Calculated results with some random noise added

[approximate HSE06] α-Al2O3 (space group R-3c), nearest-neighbor pair of Mg replacing an Al atom and substitutional Mg on the Al sublattice: fixed-charge binding energy for Mg_Al(0) + Mg_Al(+1) → Mg_Al–Mg_Al(+1) = 0.37 eV